Neural-network predictions for real and hypothetical materials (not first-principles results)

formula & space group & system & theory & remark & result \\
\hline
α-hafnium molybdate & - & substitutional fluorine on the oxygen site & ML-r2SCAN+rVV10 with HSE06 band edges & further charges may be stable & charge-state transition level (+/0) referenced to the VBM 3.76 eV \\
CoHMnNiO$_{6}$ & Pmn2$_{1}$ & - & ML-DFT-r2SCAN & - & hole mass 2.94 m_e \\
LiDyS$_{2}$ (lithium dysprosium sulfide) & R$\bar{3}$m & lithium interstitial & ML-DD-RSH-CAM & further charges may be stable; 4f levels left out & charge-state transition level (+/0) referenced to the VBM 3.35 eV \\
BaSr$_{2}$O$_{3}$ (barium strontium oxide) & Immm & substitutional silver on the strontium site, in the growth limit that most favours this defect & ML-r2SCAN with HSE06 band edges & further charges may be stable & formation energy for E$_{F}$ in the middle of the band gap 0.62 eV \\
Pt$_{2}$Ge/c-BN(001) interface & - & - & ML-DFT-r2SCAN & - & interfacial energy 4.41 J m⁻² \\
a-Se$_{0.56}$Sb$_{0.35}$Al$_{0.09}$ & - & - & ML-DFT-r2SCAN & a learned potential made the glass & static dielectric constant 23.7 \\
O$_{8}$Ra$_{2}$Si$_{3}$ & Pmmm & - & ML-DFT-r2SCAN & - & hole mass 5.7 m_e \\
Li$_{4}$Mg$_{2}$SiTe$_{2}$ & P$\bar{3}$m1 & neutral vacant tellurium site, Te-rich conditions & ML-DFT-r2SCAN & - & defect formation energy 4.17 eV \\
dipotassium molybdate (K$_{2}$MoO$_{4}$) & Fd$\bar{3}$m & neon at an interstitial site & an ML model of the study of a defect (r2SCAN, against HSE06's band edges) & further charges may be stable & ΔH$_{f}$ of the defect at E$_{F}$ = E$_{VBM}$ + E$_{g}$/2 in its most favorable growth limit 1.36 eV \\
WCr2 on β-Ga2O3(100) & - & - & ML-r2SCAN with HSE06 band edges & this method failed a lab check & E$_{c}$ − E$_{F}$ at the interface 0.36 eV \\
Be(0001) coating on PbWO$_{4}$(101) (scheelite structure) & - & - & ML-r2SCAN+rVV10 with HSE06 band edges & - & E$_{c}$ − E$_{F}$ at the interface 2.37 eV \\
Bi$_{0.5}$Y$_{0.5}$InO$_{3}$/Ba$_{0.5}$Pb$_{0.5}$Sn$_{0.25}$Ti$_{0.75}$O$_{3}$ heterostructure, (001) orientation, at the in-plane lattice constant of BaSn$_{0.75}$Ge$_{0.25}$O$_{3}$ & - & - & an ML model of a dielectric-dependent hybrid+SOC & this method failed a lab check & band offset CBM(Ba$_{0.5}$Pb$_{0.5}$Sn$_{0.25}$Ti$_{0.75}$O$_{3}$) − CBM(Y$_{0.5}$Bi$_{0.5}$InO$_{3}$) -1.56 eV \\
graphite/1L TiS$_{3}$ & - & - & ML-r2SCAN+rVV10 & - & unrelaxed interfacial cleavage energy 0.33 J m⁻² \\
crystalline Mo$_{3}$Pd on amorphous HfO$_{2}$ & - & - & ML-DFT-r2SCAN & a learned potential made the glass; this method failed a lab check & Φ$_{m}$,eff 4.10 eV \\
Ti2Ga on Ge(001) & - & - & ML-r2SCAN with HSE06 band edges & this method failed a lab check & E$_{c}$ − E$_{F}$ at the interface 0.49 eV \\
amorphous TiN$_{0.52}$O$_{1.22}$ on top of Ge & - & - & ML-r2SCAN with hybrid band edges & a learned potential made the glass; this method failed a lab check & CBO (Ti$_{1}$O$_{1.22}$N$_{0.52}$ relative to Ge) 0.73 eV \\
amorphous SiO$_{2}$/HfO$_{2}$ stack with an oxide layer whose cations are 75% lanthanum and 25% rubidium & - & - & ML-DFT-r2SCAN & a learned potential made the glass; this method failed a lab check; the HfO2 is largely crystalline & Vth change -1.021 V \\
Gd$_{4}$Hf$_{2}$K$_{2}$MgO$_{12}$ & C2/c & - & ML-DFT-r2SCAN & - & incompressibility 97 GPa \\
CdIn$_{2}$O$_{12}$RaV$_{3}$ & C2/c & - & ML-DFT-r2SCAN & - & estimated band gap E$_{g}$ 0.00 eV \\
Co$_{2}$Ge$_{3}$O$_{8}$ & C2/m & - & ML-r2SCAN+U & - & formation energy -1.70 eV per atom \\
BaSn$_{2}$O$_{5}$ (barium tin oxide) & Cmce & vacant tin site & ML-r2SCAN with HSE06 band edges & further charges may be stable & charge-state transition level (0/-) referenced to the VBM 1.96 eV \\
Ag$_{8}$Ge$_{3}$Mg$_{3}$S$_{13}$ & P$\bar{1}$ & evaluated at temperature T = 300 K & ML-DFT-r2SCAN & - & isotopically pure lattice thermal conductivity 0.36 W/mK \\
Ge$_{3}$OSi & P3 & aluminum at an interstitial site & an ML model of the study of a defect (r2SCAN, against HSE06's band edges) & further charges may be stable & ΔH$_{f}$ of the defect at E$_{F}$ = E$_{VBM}$ + E$_{g}$/2 in its most favorable growth limit 4.00 eV \\
AsHfO$_{5}$Tl & Pna2$_{1}$ & - & ML-DFT-r2SCAN & - & electronic contribution to the dielectric constant 3.80 \\
GaPrBa$_{2}$Sb$_{2}$O$_{10}$ & Fm$\bar{3}$m & - & ML-DFT-r2SCAN & 4f levels left out & estimated band gap E$_{g}$ 1.71 eV \\
Sr$_{2}$InRuO$_{6}$ (strontium indium ruthenium oxide) & Fm$\bar{3}$m & - & ML-DFT-r2SCAN & - & rigidity modulus 77 GPa \\
C15 HoPt$_{2}$ & - & migration of the holmium interstitial, path: the easiest & ML-r2SCAN on a learned potential's paths & - & activation barrier for hopping 1.22 eV \\
NaLiGa2Po4 & I-4 & - & ML-DFT-r2SCAN & - & r2SCAN electronic dielectric constant 9.1 \\
LaZrScPbO6 & P21 & - & ML-DFT-HSE06 & - & static dielectric constant 53.1 \\
La$_{2}$ScPdGa intermetallic & Cmmm & - & ML-DFT-r2SCAN & - & plasma energy ħω_p 2.85 eV \\
Pb$_{3}$MnO$_{5}$ (lead manganese oxide) & P2$_{1}$ & hydrogen at an interstitial site & an ML model of the study of a defect (r2SCAN, against HSE06's band edges) & further charges may be stable & ΔH$_{f}$ of the defect at E$_{F}$ = E$_{VBM}$ + E$_{g}$/2 in its most favorable growth limit 0.37 eV \\
cubic BN(110)/Mg$_{2}$Sn(110), coincidence cell 3 & - & - & ML-r2SCAN+rVV10 with HSE06 band edges & - & band offset VBM(BN) − VBM(Mg$_{2}$Sn) -3.36 eV \\